Source of all values: a machine-learned model estimating the named method's output, not calculations or measurements. Some random noise has been added.

The ML-HSE06 data give the pair dissociation energy (energy needed to split the neutral pair into isolated neutral defects) for the 1NN complex of one Fe atom in place of a host W atom with an added Pt atom on top of the layer in WSe2 monolayer as 2.59 eV.
Evaluating the binding energy E_b (energy cost of separating the pair) for neutral defects for the Ba-P pair (Ba_{Ge}–P_{Si}) in zinc-blende Si0.5Ge0.5 (an ordered alloy) with ML-HSE06 gives about 2.10 eV.
For the (Wᵢ + Tiᵢ) complex in germanium, the Eb (neutral pair from neutral constituents, positive if bound) at the ML-HSE06 level of theory is 1.7 eV.
For a substitutional Zn atom sitting between the Ni3Ge (Cu3Au type) film and the Ge(111) surface (remark: an idealized interface), the dopant segregation energy (positive if the dopant prefers the semiconductor interior to every interface site) expected from ML-r2SCAN is -0.65 eV.
Next is interstitial Cr next to interstitial Li in zinc-blende SiGe (F-43m, an ordered alloy), where ML-HSE06 puts the binding energy (positive if they attract) (between neutral defects) at about 0.7 eV.
The ML-HSE06 number for the complex binding energy (energy released on pairing) for neutral pair from neutral constituents of a Re-on-Si substitution adjacent to a vanadium interstitial defect in zinc-blende SiGe (F-43m, no. 216, compositionally ordered alloy) is 2.5 eV.
Going by ML-HSE06, the binding energy of the complex for neutral pair from neutral constituents (positive if bound) for a Na–Ta defect pair (Na_i–Ta_i) in Si should be 1.18 eV.
The ML-r2SCAN result for the interface segregation energy of a substitutional N atom placed at the NiAl (CsCl type)-on-Si(110) interface (remark: an idealized interface) is -1.74 eV.
Our ML-r2SCAN estimate of the segregation energy per dopant atom for the ZrCr2/Si(001) heterointerface hosting the Bi-on-Si substitution (remark: an idealized interface) is -1.4 eV.
Going by ML-HSE06, the binding energy Eb (energy released on pairing) for neutral pair from neutral constituents for Taᵢ–H_Si in zinc-blende SiGe (compositionally ordered alloy) should be 2.3 eV.
The table lists the ML-r2SCAN dopant segregation energy (positive if the dopant prefers the semiconductor interior to every interface site) for one N atom in an interstitial position at the interface of Si(110) with an overlayer of YGe (remark: an idealized interface) as -2.82 eV.
Density functional theory with ML-r2SCAN puts the interfacial dopant segregation energy for one S atom in place of a host Si atom at the Si(111) face beneath a layer of ScPd3 (remark: an idealized interface) at -2.09 eV.
In the case of the Mo(110)/La2SiO5(100) interface with 11.4 atoms of Zr per square nanometre (remark: this method failed a lab check: a work of adhesion's change between two substrates), the work of adhesion (energy per area to part the interface into relaxed surfaces, leaving the impurity where the energy is lower) from ML-r²SCAN+rVV10 is about 1.5 J m-2.
Here the interstitial-to-cluster binding energy for a single Al interstitial bound to a dopant-vacancy complex of composition B4V in silicon-I (remark: all defects neutral) is given by ML-HSE06 as about 5.02 eV.
As for a vacancy–C defect pair (V_As–C_i) in zinc blende boron arsenide, the binding energy for neutral pair from neutral constituents (positive means attraction) with ML-HSE06 comes out at 5.0 eV.
We report the ML-r²SCAN+rVV10 relaxed work of separation for RuAl(110) bonded to Re-ended ReB2(0001) with a sheet density of 2.9e14 Cl atoms per cm² in between (remark: this method has passed no lab check, and failed one on pairs that react) as 1.7 J m-2.
ML-HSE06 binding energy (positive if they attract) (between neutral defects) for As on Te's site next to interstitial Pt in ZnTe (F-43m): 1.59 eV.
The short answer is that the ML-HSE06 interstitial trapping energy (energy before capture minus energy after, neutral charge states throughout) for an extra Ru atom between lattice sites trapped by a dopant-vacancy complex of composition TeV in diamond-cubic germanium (Fd3̄m) is 3.3 eV.
